All results below come from a machine-learned surrogate that estimates what the named method would give; none is a calculation or measurement. Some random noise has been added.

When the RhSi/Si(001) heterointerface hosting Cr at an interstitial site (remark: an idealized interface) is treated with ML-estimated r2SCAN, the interfacial segregation energy (energy at the preferred interface site, taking the semiconductor interior as zero) is about -2.2 eV.
For the TaSi2/Ge(110) interface with Al substituting for Ge (remark: an idealized interface), the best-site segregation energy (interface minus semiconductor interior) expected from ML-estimated r2SCAN is -0.45 eV.
Using ML-estimated r2SCAN, we find that the bulk-to-interface segregation energy for BaGe on Si(111) with an interstitial Pd atom at the interface (remark: an idealized interface) is -1.46 eV.
Note on Mg on a host lattice site placed at the Ca-on-Si(001) interface (remark: an idealized interface): bulk-to-interface segregation energy with ML-estimated r2SCAN is -2.9 eV.
The entry for one Ru atom in an interstitial position in the interfacial region of LaSi/SiGe(001) (remark: an idealized interface) records the ML-estimated r2SCAN segregation energy (minimum dopant energy over interface sites minus its energy within the semiconductor) as -2.4 eV.
The ML-estimated r2SCAN functional places the interfacial segregation energy for the N_i defect at the interface that Si(001) forms with Pt3Pb (relaxed from COD 1523554) (remark: an idealized interface) at about -2.0 eV.
Evaluating the dopant segregation energy (best interface site relative to the semiconductor interior, negative if the interface is preferred) for B on a host lattice site at the buried interface of amorphous Si0.9Ge0.1O2-covered Si(001) (remark: an idealized interface; a learned potential made the glass) with ML-estimated r2SCAN gives -0.3 eV.
Turning to the C-on-Si substitution at the buried interface of Pd-covered SiGe(001) (remark: an idealized interface), the ML-estimated r2SCAN bulk-to-interface segregation energy amounts to about -0.6 eV.
As for Ga occupying one Si site at the junction of YPb2 (relaxed from COD 1523371) and Si(001) (remark: an idealized interface), the segregation energy (negative when the best interface site is more stable than a site inside the semiconductor) with ML-estimated r2SCAN comes out at -1.0 eV.
With exchange and correlation described by ML-estimated r2SCAN, the segregation energy (energy change on moving the dopant from inside the semiconductor to its most stable interface site) for interstitial C at an interface site in the NiSi/SiGe(110) stack (remark: an idealized interface) is -2.8 eV.
For a single In atom replacing Si at the interface of Si(111) with an overlayer of TiGe2 (remark: an idealized interface), we find the ML-estimated r2SCAN bulk-to-interface transfer energy (dopant energy at the best interface site minus that in the semiconductor) to be about -1.46 eV.
The ML-estimated r2SCAN data give the segregation energy (energy change on moving the dopant from inside the semiconductor to its most stable interface site) for Ti at an interstitial site located at the Si(001)/Co (hcp) boundary (remark: an idealized interface) as -1.04 eV.
As for Ga substituting for Si at the Si(110) face beneath a layer of Er (remark: an idealized interface), the segregation energy with ML-estimated r2SCAN comes out at -0.8 eV.
The ML-estimated r2SCAN functional places the segregation energy (energy change on moving the dopant from inside the semiconductor to its most stable interface site) for the Zn_i defect located at the Si(110)/Al boundary (remark: an idealized interface) at -2.45 eV.
[ML-estimated r2SCAN] The dopant segregation energy (positive if the dopant prefers the semiconductor interior to every interface site) for Ti at an interstitial site at the interface between La and Si(111) (remark: an idealized interface) is about -0.5 eV.
Property: segregation energy (negative when the best interface site is more stable than a site inside the semiconductor); system: one Na atom in an interstitial position at the plane of contact between Pt2Sn3 and Si(111) (remark: an idealized interface); ML-estimated r2SCAN value: -1.4 eV.
Question: For a single Zn interstitial at the plane of contact between V3Si and Ge(110) (remark: an idealized interface), what is the segregation energy per dopant atom in ML-estimated r2SCAN? Answer: -2.2 eV.
Modelling substitutional Te on the Ge site at the Hf (hcp)/Ge(001) interface (remark: an idealized interface) with ML-estimated r2SCAN, one finds that the best-site segregation energy (interface minus semiconductor interior) is -2.16 eV.
